Zr2In5CoMo4 (P4/mmm, no. 123) by ML-r2SCAN → resistivity times mean free path along best axis 18.0 ×10⁻¹⁶ Ω m²
amorphous (HfO2)0.917(La2O3)0.042(TiO2)0.042 by ML-r²SCAN+rVV10 (remark: a learned potential made the glass) → mean coordination of the cations 6.46
Hg2Bi2(C2O4)F6 (C2/c) by ML-r2SCAN → predicted band gap with spin-orbit coupling 2.94 eV
Pt2GaIn3 (Cmmm, no. 65) by ML-r2SCAN → universal anisotropy index 0.53